Surrogate-model predictions

## Fm-3m PrH2(110) on Pm-3n V3Si(110)
estimated r2SCAN+rVV10 results
W<sub>sep</sub>: 2.68 J/m2

## Pd(100) on TiB(001)
estimated r2SCAN+rVV10 results
W<sub>sep</sub>: 4.89 J/m2

## NbIr<sub>3</sub>(111) on Cr<sub>2</sub>O<sub>3</sub>(01-12)
estimated r2SCAN+rVV10 results
remark: this method failed a lab check: work of separation
W<sub>sep</sub>: 2.62 J/m2

## Hf<sub>3</sub>Ge<sub>2</sub>(100) on TaON(100)
estimated r2SCAN+rVV10 results
remark: this method failed a lab check: work of separation
W<sub>sep</sub>: 2.68 J/m2

## KZnF<sub>3</sub>(110) on SnO<sub>2</sub>(110)
estimated r2SCAN+rVV10 results
W<sub>sep</sub>: 1.37 J/m2

## R-3m Ba3Nb2O8(01-12) on C2221 BaNb2O6(001)
estimated r2SCAN+rVV10 results
W<sub>sep</sub>: 1.72 J/m2

## MoC(10-11) on Hf<sub>3</sub>Te<sub>2</sub>(001)
estimated r2SCAN+rVV10 results
W<sub>sep</sub>: 1.21 J/m2

## fcc Co(111) on Cu<sub>2</sub>SiS<sub>3</sub>(010)
estimated r2SCAN+rVV10 results
remark: this method failed a lab check: work of separation
W<sub>sep</sub>: 2.09 J/m2

## Pt<sub>2</sub>Si(112) on SiGe(110)
estimated r2SCAN+rVV10 results
remark: this method failed a lab check: work of separation
W<sub>sep</sub>: 2.89 J/m2

## I-43m Li3NbO4(110) on P4/nmm LaOF(001)
estimated r2SCAN+rVV10 results
W<sub>sep</sub>: 1.17 J/m2

## TiC(100) on YGa<sub>2</sub>(11-20)
estimated r2SCAN+rVV10 results
W<sub>sep</sub>: 2.01 J/m2

## LaCu<sub>2</sub>(10-11) on VFeSb(110)
estimated r2SCAN+rVV10 results
remark: this method failed a lab check: work of separation
W<sub>sep</sub>: 2.58 J/m2